Surrogate-model predictions

## P21/c TaON(100) on Fm-3m CaF2(110)
ML-estimated r2SCAN+rVV10 results
work per unit area to separate the interface into two free surfaces: 0.96 J m⁻²

## tetragonal CoPt(100) on rhombohedral LaAlO3(11-20)
ML-estimated r2SCAN+rVV10 results
remark: this method failed a lab check: work of separation
work per unit area to separate the interface into two free surfaces: 1.9 J m⁻²

## rock salt-structured NaCl(001) covered by Ag(001)
ML-estimated r2SCAN+rVV10 results
remark: this method failed a lab check: a work of adhesion's change between two substrates
reversible work per unit area to separate the interface into two free surfaces: 0.39 J m⁻²

## orthorhombic P(010) on orthorhombic SrSnO3(001)
ML-estimated r2SCAN+rVV10 results
work per unit area to separate the interface into two free surfaces: 0.63 J m⁻²

## Pnma FeB(210) on C2/m Nb2Se(001)
ML-estimated r2SCAN+rVV10 results
work per unit area to separate the interface into two free surfaces: 1.77 J m⁻²

## orthorhombic YGe3(010) on hexagonal ZnS(10-10) [4H polytype]
ML-estimated r2SCAN+rVV10 results
remark: this method failed a lab check: work of separation
work per unit area to separate the interface into two free surfaces: 1.6 J m⁻²

## P6/mmm YbSi2(11-20) on Fm-3m AgBr(100)
ML-estimated r2SCAN+rVV10 results
remark: this method failed a lab check: work of separation
work per unit area to separate the interface into two free surfaces: 1.05 J m⁻²

## ζ-Fe2N-structured W2C(111) covered by NiAl(110)
ML-estimated r2SCAN+rVV10 results
remark: this method has passed no lab check, and failed one on pairs that react
reversible work per unit area to separate the interface into two free surfaces: 3.09 J m⁻²

## hexagonal Ti(0001) on hexagonal TaSi2(0001)
ML-estimated r2SCAN+rVV10 results
work per unit area to separate the interface into two free surfaces: 4.84 J m⁻²

## tetragonal Y2BiO2(001) on cubic NbN(100)
ML-estimated r2SCAN+rVV10 results
work per unit area to separate the interface into two free surfaces: 1.61 J m⁻²

## Pm-3n Mo3Ga(100) on Pm-3n Nb3Pt(110)
ML-estimated r2SCAN+rVV10 results
work per unit area to separate the interface into two free surfaces: 4.93 J m⁻²

## cubic FeCo(110) on rhombohedral KYS2(10-14)
ML-estimated r2SCAN+rVV10 results
remark: this method failed a lab check: work of separation
work per unit area to separate the interface into two free surfaces: 1.15 J m⁻²

## Pm-3m LaSn3(111) on P63/mmc Cd(10-11)
ML-estimated r2SCAN+rVV10 results
work per unit area to separate the interface into two free surfaces: 1.26 J m⁻²

## P42/nmc ZrO2(001) on P4/mmm K2PtCl4(001)
ML-estimated r2SCAN+rVV10 results
work per unit area to separate the interface into two free surfaces: 0.23 J m⁻²

## tetragonal Fe2B(001) on A15 W(100)
ML-estimated r2SCAN+rVV10 results
work per unit area to separate the interface into two free surfaces: 6.15 J m⁻²

## Sn-ended 211 MAX-structured Ti2SnC(0001) covered by Ru(0001)
ML-estimated r2SCAN+rVV10 results
remark: this method has passed no lab check, and failed one on pairs that react
reversible work per unit area to separate the interface into two free surfaces: 3.88 J m⁻²

## tetragonal ZnSnAs2(110) on cubic RbF(100)
ML-estimated r2SCAN+rVV10 results
work per unit area to separate the interface into two free surfaces: 0.21 J m⁻²

## C15 PrPt2(100) on cubic Si(100)
ML-estimated r2SCAN+rVV10 results
remark: this method failed a lab check: work of separation
work per unit area to separate the interface into two free surfaces: 3.5 J m⁻²

## hexagonal VB2(10-12) on orthorhombic V3B4(110)
ML-estimated r2SCAN+rVV10 results
work per unit area to separate the interface into two free surfaces: 4.5 J m⁻²

## bcc Cr(100) on tetragonal AgAlSe2(101)
ML-estimated r2SCAN+rVV10 results
remark: this method failed a lab check: work of separation
work per unit area to separate the interface into two free surfaces: 1.66 J m⁻²

## D0a Cu3Al(100) on cubic CuCl(110)
ML-estimated r2SCAN+rVV10 results
remark: this method failed a lab check: work of separation
work per unit area to separate the interface into two free surfaces: 1.13 J m⁻²

## ε-Cu15Si4(100) on tetragonal ZnF2(100)
ML-estimated r2SCAN+rVV10 results
remark: this method failed a lab check: work of separation
work per unit area to separate the interface into two free surfaces: 0.77 J m⁻²

## Fd-3m Bi2Ir2O7(111) on F-43m NiMnSb(111)
ML-estimated r2SCAN+rVV10 results
work per unit area to separate the interface into two free surfaces: 3.44 J m⁻²

## cubic SrTl(111) on tetragonal Nb4N5(001)
ML-estimated r2SCAN+rVV10 results
work per unit area to separate the interface into two free surfaces: 1.42 J m⁻²